Approximate values: calculated results with some random noise added.

At the approximate dielectric-dependent hybrid with spin–orbit coupling level, the conduction band step from β-Al0.75Ga1.25O3 to β-Ga2O3 for the β-Al0.75Ga1.25O3–β-Ga2O3 heterointerface on a (010) β-Al0.75Ga1.25O3 substrate is about -0.9 eV.
Method: approximate HSE06 with spin–orbit coupling; property: valence band step from ZnTe to AlSb; structure: the AlSb–ZnTe heterointerface on a (110) Hg0.25Cd0.75Se substrate; value: 0.34 eV.
For Ag in Pt at 500 K, the GB segregation free energy expected from approximate r2SCAN is -0.31 eV.
Result for a vertical CaFI/ZrNI heterostructure of monolayers, approximate r²SCAN+rVV10 with HSE06 band edges level, conduction band step from ZrNI to CaFI: about 2.86 eV.
Based on approximate r2SCAN, the energy of segregation from the silicon interior to the interface for an interstitial bromine impurity at the film-substrate interface of Si0.5Ge0.5 on Si(111) (0.65×10¹⁴ per cm²) (remark: another sort of site lies lower; the alloy is an ordered stand-in) is estimated at -0.24 eV.
Our approximate r²SCAN+rVV10 with HSE06 band edges estimate of the valence band step from Li3TaO4 to Te for the trigonal Te (10-10)/monoclinic Li3TaO4 (001) interface is about 2.47 eV.
For Bi2Se3 on MoSi2N4, we find the approximate r²SCAN+rVV10 with HSE06 band edges conduction band step from MoSi2N4 to Bi2Se3 to be -1.8 eV.
Checked the approximate r2SCAN segregation energy from bulk In0.5Al0.5P for the In0.5Al0.5P/In0.5Ga0.5P(001) heterostructure with an interfacial P atom replaced by Se (0.78×10¹⁴ per cm²) and got -0.04 eV.
Q: What is the approximate HSE06 metastable (2+/1+) defect level below the bottom of the conduction band for F on C's site next to N on C's site in 4H-SiC (P63mc)? A: 1.07 eV.
